Machine-learning estimates, not calculations

Crystal; Symmetry; Case; Functional; Remark; Result
HfO2; Pca21; Cu on Hf's site next to interstitial H; ML-predicted HSE06; -; E_bind (> 0 is attractive) for Cu(Hf)⁰ + Hᵢ⁺ → (Cu(Hf)–Hᵢ)⁺ 0.75 eV
GaN; -; (Zn(Ga)–Cd(Ga)) defect complex; ML-HSE06; -; E_bind (> 0 is attractive) for Cd(Ga)⁺ + Zn(Ga)⁰ → (Cd(Ga)–Zn(Ga))⁺ 0.43 eV
ZnSe; -; migration of the Ti(Zn)–Vac(Zn) pair, charge state 0; ML-r²SCAN; -; migration barrier 1.52 eV
corundum Al₂O₃; R3̄c; migration of the P(O)–Vac(O) pair, charge state -1; ML-estimated r²SCAN; -; migration barrier 4.84 eV
4H-SiC; -; (Se(C)–Ga(Si)) defect complex; ML-estimated HSE06; -; E_bind (> 0 is attractive) for neutral defects 3.27 eV
cubic In₂O₃; -; (Niᵢ–W(In)) defect complex; ML-HSE06; -; E_bind (> 0 is attractive) for W(In)³⁺ + Niᵢ⁺ → (W(In)–Niᵢ)⁴⁺ -1.38 eV
TiN; -; migration of the Li(Ti)–Vac(Ti) pair; surrogate r²SCAN; -; migration barrier 3.09 eV
monoclinic ZrO₂; P2₁/c; (Sn(Zr)–Nb(Zr)) defect complex; ML-predicted HSE06; -; E_bind (> 0 is attractive) for Nb(Zr)⁰ + Sn(Zr)⁻ → (Nb(Zr)–Sn(Zr))⁻ 0.3 eV
quartz-type GeO₂; -; (Hᵢ–Li(Ge)) defect complex; ML-estimated HSE06; -; E_bind (> 0 is attractive) for Li(Ge)⁻ + Hᵢ⁺ → (Li(Ge)–Hᵢ)⁰ 2.33 eV
alpha-quartz SiO2; P3221; Na on Si's site next to interstitial Li; estimated HSE06; -; E_bind (> 0 is attractive) for Na(Si)³⁻ + Liᵢ⁺ → (Na(Si)–Liᵢ)²⁻ 3.35 eV
Si; -; (Mnᵢ–Sn(Si)) defect complex; surrogate HSE06; shallow levels aren't counted; (0/+) level's depth below the conduction band minimum 0.11 eV
ZnO; -; (Liᵢ–Sn(Zn)) defect complex; ML-estimated HSE06; -; E_bind (> 0 is attractive) for Fermi energy at the valence band edge -0.95 eV
tetragonal SrTiO₃; -; (Naᵢ–Ge(Ti)) defect complex; estimated HSE06; -; E_bind (> 0 is attractive) for neutral defects -0.01 eV
GaAs; -; (Gaᵢ–Ca(Ga)) defect complex; ML-HSE06; -; E_bind (> 0 is attractive) for neutral defects 1.93 eV
rhombohedral LaAlO₃; -; complex formed by vanadium at an interstitial site and a substitutional Ca impurity at the Al site; ML-HSE06; -; E_bind (> 0 is attractive) for Ca(Al)⁻ + vanadiumᵢ⁰ → (Ca(Al)–vanadiumᵢ)⁻ 0.39 eV
InGaZnO₄; P2/m; (Oᵢ–Re(In)) defect complex, modeled as an ordered alloy; ML-estimated HSE06; -; E_bind (> 0 is attractive) for neutral defects 1.65 eV